## amorphous As39Ge10Se23Te28
ML-hybrid DFT (HSE06) results
remark: a learned potential made the glass
predicted gap without tail states: 1.67 eV

## Li4Cu2GaSn2InS10 (P2221)
ML-DFT (r2SCAN) results
r2SCAN-calculated ε_inf: 5.93